Neural-network predictions (not first-principles results):

[an ML model of the study of adsorption in HSE06+D4 (starting from r²SCAN's structures)] Cu4Ge3Te5 (100) (space group Pca2_1, #29): adsorption energy of H by HSE06+D4 = 0.21 eV
[an ML model of the study of adsorption in HSE06 (starting from r²SCAN+rVV10's structures)] zinc silicon arsenide (110) (space group I-42d, #122): adsorption energy of S by HSE06 = -0.05 eV
[ML-RPBE] LiPt2In2Sn (space group P63/mmc), (10-10) surface: adsorption energy of OH by RPBE = -0.42 eV
[ML-RPBE] ZnSbO3Cl (11-26) (space group R-3, #148): adsorption energy of N by RPBE = 2.55 eV
[ML-RPBE] Nd2LuSi4 (001) (space group Immm, #71): adsorption energy of OH by RPBE = -1.50 eV
[an ML model of the study of adsorption in HSE06+D4 (starting from r²SCAN's structures)] zirconium tin carbide (0001) (space group P6_3/mmc, #194): adsorption energy of O by HSE06+D4 = -3.59 eV
[ML-RPBE] NbRh3Si8 (104) (space group P4/mmm, #123): adsorption energy of Cl by RPBE = -1.10 eV
[ML-RPBE] Ti3Ta18Nb3As5Cd (001) (space group Cmm2, #35): adsorption energy of H by RPBE = -0.87 eV
[ML-r²SCAN] zinc (10-10) (space group P6_3/mmc, #194): adsorption energy of O by r2SCAN = 0.33 eV
[ML-RPBE] Hf4C3N (space group R-3m), (0001) surface: adsorption energy of H by RPBE = -0.96 eV
[ML-RPBE] Co9Si4Rh3 (001) (space group Cmcm, #63): adsorption energy of O by RPBE = 0.18 eV
[ML-RPBE] PdSi (space group Pnma), (112) surface: adsorption energy of C by RPBE = 3.18 eV